Machine-learning estimates, not calculations

## wurtzite GaN (P63mc), Cu on Ga's site next to Ga on N's site
estimated HSE06 hybrid DFT results
remark: shallow levels aren't counted
(2+/0) defect level above the top of the valence band: 1.63 eV